Estimated by a model fitted to DFT

When a complex of a fluorine substitutional on germanium and a palladium substitutional on silicon in zinc-blende Si0.5Ge0.5 [F-43m] (ordered arrangement of the alloy atoms) is calculated with estimated HSE06, the binding energy E_b for F_Ge^+ + Pd_Si^- -> (F_Ge–Pd_Si)^0 (positive if bound) is 2 eV.
We ran estimated HSE06 on a complex of an aluminum substitutional on hafnium and an arsenic substitutional on oxygen in o-HfO2 [Pca21] and found that its binding energy E_b for Fermi level at the host's own trapped hole's level (positive if bound) is 2.67 eV.
When F on C's site next to interstitial Be in 4H-SiC [P63mc] is calculated with ML-HSE06, the binding energy E_b for F_C^+ + Be_i^0 -> (F_C–Be_i)^+ (positive if bound) is 1.68 eV.
When Fe on In's site next to a vacancy of O in InGaZnO4 [P2/m] (an ordered alloy) is calculated with surrogate HSE06, the binding energy E_b for neutral pair from neutral constituents (positive if bound) is 0.67 eV.
We ran surrogate HSE06 on a complex of interstitial beryllium and interstitial hydrogen in α-Al2O3 [R-3c] and found that its binding energy E_b for Be_i^0 + H_i^- -> (Be_i–H_i)^- (positive if bound) is 0.58 eV.
We ran ML-predicted HSE06 on Mg on Si's site next to interstitial Na in diamond cubic Si [Fd-3m] and found that its binding energy E_b for Mg_Si^0 + Na_i^+ -> (Mg_Si–Na_i)^+ (positive if bound) is 0.52 eV.
When a complex of a cadmium substitutional on gallium and a zinc substitutional on gallium in GaN is calculated with ML-predicted HSE06, the binding energy E_b for Fermi energy at mid-gap (positive if bound) is -0.49 eV.
When a complex of a boron substitutional on silicon and a silicon monovacancy in alpha-quartz SiO2 is calculated with surrogate HSE06, the binding energy E_b for B_Si^+ + V_Si^0 -> (B_Si–V_Si)^+ (positive if bound) is 2.02 eV.
We ran ML-predicted HSE06 on Li on Al's site next to a vacancy of Al in wurtzite AlN [P63mc] and found that its binding energy E_b for Li_Al^0 + V_Al^+ -> (Li_Al–V_Al)^+ (positive if bound) is 1.34 eV.
We ran ML-HSE06 on a complex of a sodium substitutional on gallium and interstitial fluorine in beta-Ga2O3 and found that its binding energy E_b for Na_Ga^+ + F_i^0 -> (Na_Ga–F_i)^+ (positive if bound) is 1.49 eV.
When a complex of a magnesium substitutional on silicon and a tellurium substitutional on nitrogen in beta-Si3N4 is calculated with ML-HSE06, the binding energy E_b for neutral pair from neutral constituents (positive if bound) is 6.68 eV.
We ran ML-predicted HSE06 on a complex of a titanium-on-oxygen antisite defect and an yttrium substitutional on strontium in antiferrodistortive SrTiO3 and found that its binding energy E_b for Ti_O^6+ + Y_Sr^+ -> (Ti_O–Y_Sr)^7+ (positive if bound) is 0.05 eV.
We ran ML-estimated HSE06 on a complex of an oxygen monovacancy and interstitial beryllium in ordered Hf0.5Zr0.5O2 [Pc] (ordered arrangement of the alloy atoms) and found that its binding energy E_b for V_O^- + Be_i^0 -> (V_O–Be_i)^- (positive if bound) is 1.22 eV.